# A fitted model's guesses for real and hypothetical materials

1. amorphous Te50Pb27Nb14La9 oxide: ML-r²SCAN+rVV10 (remark: a learned potential made the glass) formation energy E$_f$ -1.71 eV atom⁻¹
2. BaCu2TiS4 [Cm]: ML-HSE06 with spin-orbit coupling where it matters, over all directions electron effective mass m* 1.64 mₑ
3. Mg$_6$Pd$_5$Au [Cmmm, #65]: ML-r²SCAN plasma frequency 6.98 eV
4. In$_{0.875}$Ga$_{0.125}$As$_{0.5625}$Sb$_{0.4375}$–In$_{0.8125}$Ga$_{0.1875}$As$_{0.4375}$Sb$_{0.5625}$ heterointerface, coherently strained to (001)-oriented Al$_{0.625}$Ga$_{0.375}$As: ML-HSE06 + spin-orbit coupling (remark: this method failed a lab check) valence-band edge of the first layer above that of the second layer -0.10 eV
5. rock salt-structured TiC(110) with a RuAl(110) overlayer: ML-r²SCAN+rVV10 (remark: this method failed a lab check) work of separation 4.65 J m-2
6. Sn$_{46}$Te$_{54}$ glass (at.%): ML-r²SCAN with HSE06's shift (remark: a learned potential made the glass; this method failed a lab check) predicted Tauc optical gap 0.41 eV
7. Ge$_{13}$Si$_{14}$As$_{24}$S$_{49}$ glass (at.%): an ML model of a learned potential ρ 2.74 g/cm³
8. BaPt$_2$S$_3$ [P4$_1$2$_1$2, #92]: ML-r²SCAN electron effective mass m* 1.12 mₑ
9. silver molybdate [Pnnm, #58]: ML-HSE predicted electronic band gap 2.96 eV
10. YZr$_2$Sc$_7$InRh$_2$ [I4mm, #107]: ML-r²SCAN predicted electronic band gap 0.00 eV
11. Cu$_8$In$_7$VSe$_8$S$_8$ [C2, #5], vanadium vacancy: ML-r²SCAN+rVV10 with HSE06 band edges (remark: further charges may be stable) charge-state transition level (0/-) referenced to the VBM 0.52 eV
12. tetragonal YSi$_2$(001)/orthorhombic Zn$_2$SnO$_4$(010) [spinel (110)]: ML-r²SCAN+rVV10 with HSE06 band edges (remark: this method failed a lab check) Schottky barrier to the conduction band -0.04 eV
13. Sr$_3$Y$_2$Si$_3$ [P$\bar{4}$m2, #115]: ML-r²SCAN formation enthalpy -0.51 eV atom⁻¹
14. cubic ZrB$_{12}$(110)/orthorhombic Rb$_2$ZnCl$_4$(001): ML-r²SCAN+rVV10 with HSE06 band edges (remark: this method failed a lab check) Schottky barrier to the conduction band 1.59 eV
15. Al-terminated 211 MAX-structured V$_2$AlC(0001) with a NiAl(110) overlayer: ML-r²SCAN+rVV10 (remark: this method failed a lab check) work of separation 3.08 J m-2
16. BiSbS$_3$ [P2/m, #10], (001) facet, from the bulk band edges: ML-r²SCAN+rVV10 valence band maximum below the vacuum level 5.97 eV
17. Y$_{12}$Mg$_9$Fe$_2$Ni [P2$_1$/m, #11]: ML-r²SCAN plasma frequency 1.83 eV
18. Ca2Co3O9 [P21], Ca migration by the vacancy mechanism, charge: 2, path: the easiest: ML-r²SCAN+U on a learned potential's paths E$_m$ 1.18 eV
19. In$_5$W$_2$O$_{12}$ [C2/m, #12]: ML-PBE0 predicted electronic band gap 1.47 eV
20. HgCdS (68.75% Hg)–ZnTe heterointerface, coherently strained to (001)-oriented InP: ML-HSE06 + spin-orbit coupling (remark: this method failed a lab check) conduction-band edge of the second layer above that of the first layer 1.72 eV
21. ZrFe2 on Si(001): ML-r²SCAN interface energy per unit area 1.35 J m-2
22. ZrVO$_4$ [C2/m, #12], (001) facet, from the bulk band edges: ML-HSE valence band maximum below the vacuum level 7.51 eV
23. Cs$_2$ThS$_3$ [C2/m, #12]: ML-r²SCAN+rVV10 predicted electronic band gap 3.06 eV
24. MgNiZrO$_4$ [Cm, #8]: ML-r²SCAN predicted electronic band gap 2.42 eV
25. hexagonal Ta$_5$N$_6$(0001)/α-GaF$_3$(0001), fit 3: ML-r²SCAN+rVV10 with HSE06 band edges (remark: this method failed a lab check) Schottky barrier to the conduction band 1.04 eV
26. TiMnP [Pnma, #62]: ML-GGA-PBEsol resistivity ρ at 300 K 73 micro-ohm cm
27. Mg$_4$SSe$_3$ [P$\bar{4}$3m, #215]: ML-r²SCAN+rVV10 B$_0$ 53 GPa
28. gallium molybdate [C2/c, #15], 300 K: ML-r²SCAN lattice thermal conductivity without isotope scattering 1.51 W/m·K
29. CoMn$_3$(PO$_4$)$_4$ [Pm, #6]: ML-r²SCAN+U predicted electronic band gap 0.65 eV
30. Ag$_2$GaS$_3$ [Imm2, #44]: ML-r²SCAN plasma frequency 2.31 eV
31. Cs2RuCl5F [I4mm], (001) surface, from the bulk band edges: ML-HSE valence band maximum below the vacuum level 6.38 eV
32. In$_{0.5625}$Ga$_{0.4375}$As$_{0.125}$P$_{0.875}$–HgMgS (25% Hg) heterointerface, coherently strained to (110)-oriented GaAs: ML-HSE06 + spin-orbit coupling (remark: this method failed a lab check) conduction-band edge of the second layer above that of the first layer -0.22 eV